## PrSBrO3F3 in P4/nmm, (100) surface
ML-r2SCAN results
isotropic surface stress f (tensile positive): 0.26 N/m

## Rh2WO6 in P42/mnm, (110) surface
ML-r2SCAN results
isotropic surface stress f (tensile positive): 0.65 N/m

## Ge2BePbSe4(102) surface in I-42m
ML-r2SCAN results
isotropic surface stress f (tensile positive): 0.32 N/m

## Sc5MoC5(010) surface in C2/m
ML-r2SCAN results
isotropic surface stress f (tensile positive): 1.30 N/m

## Sr2LaIrO6(20-1) surface in P21/c
ML-r2SCAN results
isotropic surface stress f (tensile positive): 0.58 N/m

## FeN3O11(20-1) surface in C2/c
ML-r²SCAN+U results
isotropic surface stress f (tensile positive): 0.07 N/m

## PdSb(0001) surface in P63/mmc
ML-r2SCAN results
isotropic surface stress f (tensile positive): 1.26 N/m

## Sr2Ag(BiO4)2 in P2, (24-1) surface
ML-r2SCAN results
isotropic surface stress f (tensile positive): 0.46 N/m

## Bi17S47(111) surface in P2/m
ML-r2SCAN results
isotropic surface stress f (tensile positive): 0.17 N/m

## YAl4(101) surface in I4/mmm
ML-r2SCAN results
isotropic surface stress f (tensile positive): 1.31 N/m

## MgZnAl4O8(11-20) surface in R3m
ML-r2SCAN results
isotropic surface stress f (tensile positive): 1.26 N/m

## MnAl5(10-11) surface in R-3c
ML-r2SCAN results
isotropic surface stress f (tensile positive): 0.95 N/m

## Y5Rh5Ga(100) surface in I-4
ML-r2SCAN results
isotropic surface stress f (tensile positive): 1.40 N/m

## Hf3MnIr7(001) surface in Cmcm
ML-r2SCAN results
isotropic surface stress f (tensile positive): 2.10 N/m

## GeSnF4(1-10) surface in P-1
ML-r2SCAN results
isotropic surface stress f (tensile positive): 0.03 N/m

## Ag2FeSiS4(100) surface in Pmn21
ML-r²SCAN+rVV10 results
isotropic surface stress f (tensile positive): 0.19 N/m

## Y3Zn2Co10Si5B3(100) surface in Pm
ML-r2SCAN results
isotropic surface stress f (tensile positive): 1.60 N/m

## Mg2NiSn(311) surface in F-43m
ML-r2SCAN results
isotropic surface stress f (tensile positive): 1.70 N/m

## KYbO2(10-14) surface in R-3m
ML-r²SCAN+rVV10 results
isotropic surface stress f (tensile positive): 1.21 N/m

## TiNiAl in Pnma, (001) surface
ML-r2SCAN results
isotropic surface stress f (tensile positive): 1.92 N/m

## YThSi2(111) surface in Cmcm
ML-r2SCAN results
isotropic surface stress f (tensile positive): 1.30 N/m

## TlNiF3 in Cmcm, (010) surface
ML-r²SCAN+U results
isotropic surface stress f (tensile positive): 0.45 N/m

## NaMgF3 in P21/c, (010) surface
ML-r2SCAN results
isotropic surface stress f (tensile positive): 0.38 N/m

## Mg2B3 in Cmcm, (110) surface
ML-r2SCAN results
isotropic surface stress f (tensile positive): 0.48 N/m